Surrogate-model predictions

{"compound": "rhombohedral perovskite LaAlO3", "system": "V_O-Na_La associate", "method": "ML-predicted DFT-HSE06", "binding energy of the complex (isolated defects minus complex) for E_F at midgap [eV]": 0.86}
{"compound": "β-Si3N4", "system": "Sr_Si-Sn_Si associate", "method": "ML-DFT-HSE06", "binding energy of the complex (isolated defects minus complex) for Sn_Si^{×} + Sr_Si^{•} → (Sn_Si–Sr_Si)^{•} [eV]": 0.26}